All results below come from a machine-learned surrogate that estimates what the named method would give; none is a calculation or measurement. Some random noise has been added.

Turning to a cluster of three Be substituted next to a vacancy in silicon with the O_i defect attached, the surrogate HSE06 interstitial detachment energy (cost of moving the added interstitial far from the cluster, all species neutral) amounts to 2.4 eV.
Surrogate HSE06 predicts the neutral binding energy (referenced to the two isolated neutral defects, positive if pairing is favoured) for the nearest-neighbour pair of Mg occupying one Si site and substitutional Bi on the Si site in SiGe to be 1.2 eV.
The table lists the surrogate HSE06 pair stabilization energy (energy saved by combining two neutral defects into a neutral complex) for the nearest-neighbour pair of an extra Cu atom between lattice sites and the C interstitial in SiGe as 0.99 eV.
As for the B interstitial as a nearest neighbour of a single Ag atom replacing Si in SiGe, ordered as zinc blende (the real alloy is random), the pair binding energy (neutral charge states, negative if unbound) with surrogate HSE06 comes out at 2.59 eV.
